Estimated by a model fitted to DFT

With estimated r2SCAN, we obtain for In_Hf with a neighbouring V_Hf in the -5 charge state in HfO2 [Pca21] (polar orthorhombic) a kinetic barrier to long-range diffusion of 2.41 eV.